Learned estimates of DFT results for known or invented materials (not calculations)

formula  space group  method  result
CdAs2S4  C2/m, No. 12  ML-r2SCAN+rVV10 and r2SCAN  Eb (electron polaron) 31 meV
MgSc8Ga2Sn2  Cmmm  ML-DFT-r2SCAN  E_coh 4.04 eV atom⁻¹